Within ML-HSE06+D3, Li3Th3Al2As5O11 (space group P-1) is found to have a predicted energy band gap of 0.50 eV.

Within ML-r2SCAN, Hf2Pd5Pt5 (space group P4/mmm) is found to have a shear modulus of 87 GPa.

a-Zr0.8W0.2O2.2 was studied in ML-r²SCAN+rVV10 (remark: a learned potential made the glass), where its density equals 5.78 g cm⁻³.

a-Al0.73Hf0.18La0.09O1.59 was studied in ML-r²SCAN+rVV10 (remark: a learned potential made the glass), where its density equals 4.92 g cm⁻³.